# Predictions of a model fitted to DFT (not first-principles results)

monoclinic Al3V8 [C2/m] | ML-HSE06 | predicted energy gap 0.00 eV
K3Na5Cl8 [R-3m] | ML-HSE06 | predicted energy gap 6.53 eV
monoclinic ZnSbO2F [P2_1/m] | ML-HSE06 | predicted energy gap 3.88 eV
trigonal Al4Si33C36 [P3m1] | ML-HSE06 | predicted energy gap 2.48 eV
C9H20Cl5N [I-4] | ML-HSE06 | predicted energy gap 5.61 eV
orthorhombic YO2 [Pnnm] | ML-HSE06 | predicted energy gap 5.23 eV
monoclinic Sn8Ge7PbSe17 [Cc] | ML-GW (G0W0 from r2SCAN) | predicted energy gap 1.22 eV
orthorhombic Ag3AsSe3 [Pnma] | ML-HSE06 | predicted energy gap 1.54 eV
Na6Mo10O33 [P-1] | ML-HSE06 | predicted energy gap 4.01 eV
monoclinic ScMgCsSe3 [P2_1/m] | ML-HSE06 | predicted energy gap 2.75 eV
monoclinic CoAs4 [C2/m] | ML-HSE06 | predicted energy gap 0.00 eV
orthorhombic Ag3Ni2Sc2Li3Sb5 [Imm2] | ML-HSE06 | predicted energy gap 0.00 eV
orthorhombic HgCu2SiAs4 [Pmn2_1] | an ML model of an optimally tuned hybrid with spin-orbit coupling | predicted energy gap 0.54 eV
tetragonal TlMnAs [P4/nmm] | ML-HSE06 | predicted energy gap 0.00 eV
Ba4Hf3IrO12 [C2] | ML-HSE06 | predicted energy gap 1.49 eV
tetragonal Sr8As5Cl [I-4] | ML-HSE06 | predicted energy gap 1.94 eV
monoclinic NaBiH2I2O8 [C2/c] | ML-HSE06 | predicted energy gap 4.62 eV
monoclinic V4CrLi3O12 [C2] | ML-HSE06 | predicted energy gap 2.47 eV
triclinic RhCuNi2O6 [P1] | ML-HSE06 | predicted energy gap 0.40 eV
CrVMoO6 [P42nm] | ML-HSE06 | predicted energy gap 1.37 eV
orthorhombic K2RbTa3O12Bi2 [Amm2] | ML-HSE06 | predicted energy gap 3.48 eV
rhombohedral Sc5Cs2S6 [R-3m] | ML-HSE06 | predicted energy gap 0.00 eV
orthorhombic ZrAgCsSe2S [Cmcm] | ML-G0W0 with spin-orbit coupling | predicted energy gap 1.36 eV
orthorhombic Nd2Sr3Cl2O11 [Pnma] | ML-HSE06 (remark: 4f levels left out) | predicted energy gap 5.24 eV
monoclinic La10As3Se7 [C2/m] | ML-HSE06 | predicted energy gap 0.00 eV
monoclinic AlCs6As3 [P2_1/m] | ML-HSE06 | predicted energy gap 1.10 eV
monoclinic Ba(IO3)2·H2O [C2/c] | ML-HSEsol | predicted energy gap 5.24 eV
tetragonal AgTlF4 [I4/mcm] | ML-HSE06 | predicted energy gap 1.38 eV
CuAlCr4Te8 [F-43m] | ML-G0W0 with spin-orbit coupling | predicted energy gap 0.49 eV
La2MgPa6Tc3Ge4 [Imma] | ML-HSE06 | predicted energy gap 0.00 eV
rhombohedral ZnPd2La [R-3m] | ML-HSE06 | predicted energy gap 0.00 eV
monoclinic LaRbCs2F6 [P2_1/c] | ML-HSE06 | predicted energy gap 8.23 eV